formula; space group; theory; remark; result
Cu(100) [Fm3̄m] deposited on YNi₂(100) [Fd3̄m]; -; ML-r2SCAN+rVV10; this method failed a lab check; work of separation 3.18 J/m²
Au₈Pt₂V₅Ta₅; P4/mmm; ML-DFT-r2SCAN; -; plasma frequency 3.00 eV